Estimated by a model fitted to DFT

trigonal Sc2C(01-11) on a tetragonal Nb4O5(101) substrate by surrogate r2SCAN+rVV10 => ideal work of separation (W_sep) 2.67 J/m2
rhombohedral Ge4As2Te7(0001) on a tetragonal La2O2Te(101) substrate by surrogate r2SCAN+rVV10 => ideal work of separation (W_sep) 0.43 J/m2